{"compound": "Ba1 Ga2 Ir2", "space_group": "P4/nmm, #129", "method": "ML-r2SCAN meta-GGA", "volume-normalised absorption cross-section of a small spherical particle in water over 400–700 nm [μm²/μm³]": 15}
{"compound": "Al1 Ta1 Zn1 Zr1", "space_group": "P4mm, #99", "method": "ML-r2SCAN meta-GGA", "bulk modulus (K) [GPa]": 131}
{"compound": "Ca2 Cu2 Sn1", "space_group": "P4/mbm, #127", "method": "ML-r2SCAN meta-GGA", "ε2 at 1 eV excluding the intraband (Drude) term": 30}
{"compound": "Co1 Cu2 Ni1 Rh11 Ta4", "space_group": "P1, #1", "method": "ML-r2SCAN meta-GGA", "product of resistivity and mean free path [×10⁻¹⁶ Ω m²]": 22}
{"compound": "Cs2 F4 O2 W1", "space_group": "C2/m, #12", "method": "ML-r2SCAN meta-GGA", "estimated spin-orbit-corrected direct band-gap energy [eV]": 4.1}
{"compound": "Ga1 Ir7", "space_group": "R-3m, #166", "method": "ML-r2SCAN meta-GGA", "volume-normalised absorption cross-section of a small spherical particle in water over 700–1350 nm [μm²/μm³]": 2.3}
{"compound": "LaGeZnGa2", "space_group": "P4/nmm", "method": "ML-r2SCAN meta-GGA", "estimated electronic band gap Eg with SOC included [eV]": 0.0}
{"compound": "CsScW2O8", "space_group": "P-3m1", "method": "ML-r2SCAN+rVV10", "atomisation energy per atom [eV per atom]": 6.4}